Surrogate-model predictions

compound	space group	system	functional	remark	result
hafnon, HfSiO4	-	C on Si's site next to N on O's site	ML-predicted HSE06	-	binding energy when E_F lies at the valence band's top 2.04 eV
beta-Si3N4	-	Re on Si's site next to Re on Si's site	estimated HSE06	-	defect-pair binding energy for Re_Si(-1) + Re_Si(0) → Re_Si–Re_Si(-1) 1.35 eV
hexagonal La2O3	-	C_La-I_O pair	ML-estimated HSE06	-	binding energy (positive if they attract) (C_La(+1) + I_O(+3) → C_La–I_O(+4)) 1.94 eV
HfO2	-	N_i with charge +1, polar orthorhombic	ML-estimated r2SCAN	-	kinetic barrier to long-range diffusion 1.28 eV
BN	F-43m	nearest-neighbor pair of interstitial fluorine and a Ca_B substitution	surrogate HSE06	shallow levels aren't counted	thermodynamic charge transition level (+1/0) from the valence band 0.58 eV
ZnO	P63mc	substitutional Ti on the Zn sublattice diffusing with a Zn vacancy with charge -1, wurtzite	ML-estimated r2SCAN	-	migration barrier 1.36 eV
diamond	-	substitutional oxygen on the carbon sublattice next to interstitial nickel	ML-HSE06	-	binding energy (positive if they attract) (between neutral defects) 2.72 eV
tetragonal SrTiO3	-	interstitial F atoms with charge +1	ML-estimated HSE06	-	hopping barrier for long-range diffusion 2.27 eV
cubic In2O3	-	Zn at an In site beside Ca at an In site	ML-HSE06	shallow levels aren't counted	thermodynamic charge transition level (+1/0) from the valence band 0.61 eV
2H-WSe2	P63/mmc	F on Se's site next to Si on W's site	ML-predicted HSE06	-	binding energy of the complex formed via F_Se(+1) + Si_W(-2) → F_Se–Si_W(-1) 1.64 eV
MgO	-	+5 state of P on interstitial sites, rock-salt	ML-r2SCAN	-	migration barrier 3.38 eV
α-quartz SiO2	-	Sr replacing a Si atom paired with a Cu interstitial	ML-predicted HSE06	-	binding energy (positive if they attract) (Sr_Si(0) + Cu_i(+1) → Sr_Si–Cu_i(+1)) 2.77 eV
zinc-blende GaAs	F-43m	Mg_Ga-F_i pair	ML-estimated HSE06	-	Fermi-level-dependent binding energy at the conduction band's bottom 0.01 eV
SiC	-	Cl on the Si site paired with a Si vacancy [-1], 4H	surrogate r2SCAN	-	migration enthalpy 4.78 eV
rutile TiO2	-	complex of Al occupying one Ti site and Ag occupying one Ti site at nearest-neighbour separation	surrogate HSE06	-	complex binding energy for total charge +1 0.7 eV
wurtzite GaN	P63mc	single Ga vacancy as a nearest neighbour of a single C interstitial	surrogate HSE06	shallow levels aren't counted	distance of the +2/+1 level below the conduction band 2.82 eV
CaF2	Fm-3m	nearest-neighbour configuration of the Ca vacancy and one Co atom in an interstitial position	estimated HSE06	shallow levels aren't counted	position of the +1/0 level above the VBM 2.15 eV
c-BAs	-	interstitial Cu and the Zr_B substitutional defect on neighbouring sites	ML-predicted HSE06	-	binding energy, neutral complex from neutral partners 1.16 eV
zinc-blende InP	-	single Mg atom replacing In immediately neighbouring Na substituting for In	ML-estimated HSE06	-	binding energy (positive if they attract) (Mg_In(-1) + Na_In(0) + h⁺ → Mg_In–Na_In(0)) 0.36 eV
diamond cubic Si	-	extra, interstitial Cr atom paired with an extra, interstitial Na atom	ML-HSE06	shallow levels aren't counted	CBM-referenced depth of ε(+2/+1) 0.48 eV
rhombohedral LaAlO3	-	Mo_Al-N_O pair	surrogate HSE06	shallow levels aren't counted	location of ε(+4/+2) above the valence band edge 0.77 eV
zinc-blende GaP	-	Se_P-V_Ga complex	ML-estimated HSE06	-	binding energy for Se_P(+1) + v_Ga(-3) → Se_P–v_Ga(-2) 1.75 eV
zinc-blende ZnTe	-	Hf(i), q = +2	surrogate r2SCAN	-	kinetic barrier to long-range diffusion 1.5 eV
zinc-blende ZnS	-	O_i defect and substitutional Al on the Zn site on neighbouring sites	surrogate HSE06	-	binding energy (positive if they attract) (between neutral defects) 0.81 eV
In0.5Ga0.5As, with In and Ga in alternate (001) planes (the real alloy is mostly random)	-	complex of a Cl_As substitution and a Si_Ga substitution	surrogate HSE06	-	binding energy of the pair in charge state -1 0.31 eV
w-AlN	-	complex of a Ta dopant on an Al site and interstitial vanadium	ML-estimated HSE06	shallow levels aren't counted	(-2/-1) defect level above the top of the valence band 5.6 eV
zinc-blende AlAs	-	Si substituting As and migrating via a As vacancy carrying total charge -2	ML-predicted HSE06	-	migration barrier 2.73 eV
Ge	Fd-3m	Sn on the Ge site paired with a Ge vacancy in charge state 0, diamond-cubic	estimated HSE06	-	migration enthalpy 0.97 eV
bulk 2H-WS2	-	Ga on W's site next to interstitial Cl	ML-HSE06	-	binding energy, neutral complex from neutral partners 1.93 eV
cuprite Cu2O	-	carbon replacing an oxygen atom paired with interstitial nickel	ML-predicted HSE06	shallow levels aren't counted	transition level above valence band (+1/0) 0.6 eV
α-Al2O3	-	Sb-on-Al substitution with interstitial Co as its nearest neighbour	ML-predicted HSE06	-	binding energy (positive if they attract) (Fermi level at the conduction band's bottom) 1.12 eV
cassiterite (SnO2)	-	Cl atom at an interstitial site beside N at an O site	ML-predicted HSE06	-	binding energy (positive if they attract) (between neutral defects) 1.6 eV